A fitted model's guesses for materials that may not exist (not first-principles results).

Y₄RhIr₃ (P4/mmm, no. 123) / ML-r²SCAN (remark: without LO-TO splitting) / top zone-centre optical mode 206 cm⁻¹
Ti₆WRh₅ (Cmmm, no. 65), (101)-oriented surface / ML-r²SCAN / E_vac − E_F 3.91 eV
K₉Li₃Y₄As₈ (I4/m, no. 87) / ML-HSE06 / estimated bandgap energy 1.58 eV
Zn₃GeSe₄ (P1, no. 1) / ML-r²SCAN (remark: without LO-TO splitting) / top zone-centre optical mode 230 cm⁻¹
SrPdC₂F₁₂ (Cc, no. 9) / ML-r²SCAN (remark: without LO-TO splitting) / top zone-centre optical mode 1275 cm⁻¹
LiZn₂VMoO₈ (R3, no. 146), Ho(Li) defect / ML-HSE06 (remark: further charges may be stable; 4f levels left out) / (0/−) charge transition level above the VBM 4.33 eV
amorphous 68.1Ga₂O₃-31.9MgO (mol%) / ML-r2SCAN+rVV10 (remark: a learned potential made the glass) / formation energy E_f -2.17 eV/atom
Zr₂ZnC (R3̄m, no. 166) / ML-r²SCAN / G 59 GPa
Pt₃Si–ZnS (110) interface / ML-r²SCAN / specific interface energy γ_i 1.14 J/m2
Nb₃Bi (P4/nmm, no. 129) / ML-r²SCAN / bulk modulus B_0 57 GPa
NbTl₃InSe₃S₃ (Cmmm, no. 65) / ML-r2SCAN+rVV10 / formation energy -0.64 eV/atom
cubic Ca₄Al₆O₁₃ (100) with a rhombohedral NaBiO₃ (0001) overlayer / ML-r2SCAN+rVV10 with HSE06 band edges / valence band offset (NaBiO₃ relative to Ca₄Al₆O₁₃) -1.02 eV
NaNiC2 (Amm2) / ML-r²SCAN / bare plasma frequency ω_pl 1.95 eV
Y₂CoGe (Amm2, no. 38), (100)-oriented surface / ML-r²SCAN / E_vac − E_F 2.82 eV
SrSnGeO5 (C2/c), (110) surface, from the bulk band edges / ML-r²SCAN / E_vac − E_VBM 7.69 eV
NaAlSe₂ (Pna2₁, no. 33), (110)-oriented surface / ML-r²SCAN / surface formation energy 0.44 J/m2
Na₃CuAs₃ (C2/m, no. 12) / ML-r²SCAN / bare plasma frequency ω_pl 2.51 eV
B₅H₉N₃S (P1̄, no. 2) / ML-r2SCAN+rVV10 / bulk modulus B_0 12.3 GPa
Zr4InN2 (Cmcm), neutral N vacancy, N-rich / ML-r²SCAN / formation enthalpy 4.25 eV
La2In2Ge3Te9 (Cc), (110) surface / ML-r²SCAN / E_vac − E_VBM 5.17 eV
BSbO₃ (P2₁/m, no. 11) / ML-r2SCAN+rVV10 / electron effective mass 1.03 m_e
Rb2As3 (Fmmm), (211) surface / ML-RPBE / OH adsorption energy (RPBE) -0.13 eV
Re (0001) bonded to A-type sesquioxide-type La₂O₃ (0001) / ML-r2SCAN+rVV10 with HSE06 band edges / electron Schottky barrier 1.87 eV
HoRu₂SnB (Cmcm, no. 63), (100)-oriented surface / ML-r²SCAN / surface formation energy 1.69 J/m2